Predictions of a model fitted to DFT.

ML-DFT (r2SCAN) run on LiScGe in P4/nmm finished: estimated bandgap energy = 0.0 eV
ML-DFT (r2SCAN) run on TiV8W3 intermetallic in P3m1, #156 finished: estimated bandgap energy = 0.0 eV
ML-DFT (r2SCAN) run on Ca5GeP2 in P212121, #19 finished: estimated bandgap energy = 0.8 eV
ML-DFT (r2SCAN) run on hafnium titanium vanadium nitride HfTi4VN6 in Cmcm, #63 finished: estimated bandgap energy = 0.0 eV